AgNiBr7 in P-1, #2 by ML-DFT (r2SCAN) -> bulk modulus B0 11.5 GPa
Zn5Ga3As6P in I-42m by ML-DFT (r2SCAN) -> bulk modulus B0 70 GPa